According to ML-r²SCAN, a (114)-oriented RbCuMnSe₂ surface [I-4m2] has an ionization potential of 3.85 eV.

At the ML-r2SCAN+rVV10 level, a (11-1)-oriented Pr₂YC₆N₁₁ surface [C2/c] (remark: 4f levels left out) shows an ionization potential of 6.30 eV.

At the ML-r²SCAN level, a (01-3)-oriented CaScIO₆ surface [P-1] shows an ionization potential of 6.92 eV.

According to ML-r²SCAN, the (001) surface of KLaTa2O7 [P4/mmm] has an ionization potential of 5.19 eV.

According to ML-r2SCAN+rVV10, the (001) surface of Ba2Sr6Ge2C9 [Cmcm] has an ionization potential of 2.42 eV.

According to ML-r2SCAN+U, a (100)-oriented pyroxene CaMnGe₂O₆ surface has an ionization potential of 4.25 eV.

At the ML-r2SCAN+rVV10 level, a (100)-oriented Cd₄ZnBe₃O₈ surface [Pc] shows an ionization potential of 6.02 eV.

According to ML-r2SCAN+rVV10, a (010)-oriented CaMgCl₄ surface [Cmc2₁] has an ionization potential of 8.09 eV.